| Compound | Method | Remark | Electron barrier [eV] |
|---|---|---|---|
| NbAu2 on top of ZnO(10-10) | ML-r²SCAN with HSE06 band edges | this method failed a lab check | -0.19 |
| TaB2 on top of Ge(100) | ML-r²SCAN with HSE06 band edges | this method failed a lab check | 0.59 |
| IrSi on H-terminated diamond(110) | ML-r²SCAN with HSE06 band edges | this method failed a lab check | 4.91 |
| Hf2Ga3 on ZnTe(001) | ML-r²SCAN with HSE06 band edges | this method failed a lab check | 1.27 |